Calculated results with some random noise added

{"compound": "HfZrO4", "space_group": "Pc", "system": "substitutional Y on the Hf sublattice beside Sr at a Hf site, an ordered alloy", "method": "approximate HSE06", "binding energy for Sr_Hf(0) + Y_Hf(-1) → Sr_Hf–Y_Hf(-1) [eV]": 0.49}